Estimates from a network trained on simulations:

compound, symmetry, theory, estimated VBM–CBM gap [eV]
Sn18H20Cl6N2O2Pt, P-1, ML-r2SCAN+rVV10, 1.45